{"formula": "RbNaGeF6", "sg": "P312", "xc": "ML-r2SCAN", "hydrostatic bulk modulus [GPa]": 26}
{"formula": "Ti3Co3Pd2", "sg": "Ia-3", "xc": "ML-r2SCAN", "hydrostatic bulk modulus [GPa]": 169}
{"formula": "MnBiSe4", "sg": "P2/m", "xc": "ML-r2SCAN+rVV10", "hydrostatic bulk modulus [GPa]": 31}
{"formula": "HfTi3P", "sg": "C2/m", "xc": "ML-r2SCAN", "hydrostatic bulk modulus [GPa]": 135}
{"formula": "Sc4In3Ge6Ru7", "sg": "Im-3m", "xc": "ML-r2SCAN", "hydrostatic bulk modulus [GPa]": 150}
{"formula": "Sr5Mg2N4", "sg": "Cmce", "xc": "ML-r2SCAN", "hydrostatic bulk modulus [GPa]": 46}
{"formula": "La3InB", "sg": "Pm-3m", "xc": "ML-r2SCAN", "hydrostatic bulk modulus [GPa]": 46}
{"formula": "BaCo2Sn2", "sg": "I4/mmm", "xc": "ML-r2SCAN", "hydrostatic bulk modulus [GPa]": 50}